Predictions of a model fitted to DFT for known or invented materials (not calculations).

ML-r²SCAN run on ScPt4Ga4Al4 in I4/mmm finished: formation energy = -0.85 eV per atom
ML-HSE run on Zr8SnC7O32 in I-4 finished: formation energy = -2.44 eV per atom
ML-r²SCAN run on Ce4Rh4Si3 in C2/c finished: formation energy = -0.98 eV per atom
ML-r²SCAN run on BaSr2Au8Sn3 in C2/m finished: formation energy = -0.56 eV per atom